Surrogate-model predictions

formula & method & work of separation (WoS) [J m⁻²] \\
\hline
TaRuSb(100)/MgSiAs$_2$(001) junction & ML-estimated r²SCAN+rVV10 & 2.25 \\
W$_2$B(101)/SrNbO$_3$(010) junction & ML-estimated r²SCAN+rVV10 & 3.5 \\
Fm-3m Rh(111) on P63/mmc Ti2GaC(0001) & ML-estimated r²SCAN+rVV10 & 6.06 \\
Nb$_6$C$_5$(11-1)/NbTe$_4$(100) junction & ML-estimated r²SCAN+rVV10 & 1.96 \\